# Properties predicted by machine learning for known or invented materials (not calculations)

Q: What does ML-r2SCAN give for Dy2Mn3Ca9P7 [P-6]?
A: The heat of formation is -1.11 eV per atom.

Task: estimate the ML-HSE06 result for a (10-14) slab of SnTeO₅ [P-3m1] (from the bulk band edges).
Answer: ionization potential 9.36 eV

Task: estimate the ML-r2SCAN and r2SCAN+rVV10 result for chalcopyrite ZnSiSb₂.
Answer: static dielectric constant κ 15.0

Q: What does an ML model of a learned potential give for glassy 49SiO₂·35TiO₂·16WO₃?
A: The density is 3.19 g/cc.